Surrogate-model predictions

{"formula": "monoclinic HfO2", "case": "1NN complex of an extra Cu atom between lattice sites with a single C atom replacing Hf", "xc": "ML-estimated HSE06", "binding energy (positive if they attract) (Fermi level at the conduction band's bottom) [eV]": 2.1}
{"formula": "SiC", "case": "interstitial Ta atoms [+2], 3C", "xc": "estimated HSE06", "energy barrier for diffusion (excluding formation) [eV]": 1.85}